According to ML-r2SCAN+rVV10, the sodium phosphide (11-20) surface (space group No. 194) (from the bulk band edges) has an ionization energy of 2.66 eV.